Machine-learning estimates for real and hypothetical materials (not simulated directly):

We ran ML-r2SCAN meta-GGA on CuTaNi (space group Pnma) and found that its bulk resistivity × electron mean free path is 13.4 ×10⁻¹⁶ Ω m².
We ran ML-r2SCAN+rVV10 on Sc4BiSb2Te (space group P2/m) and found that its average volume per atom is 25.6 Å³ per atom.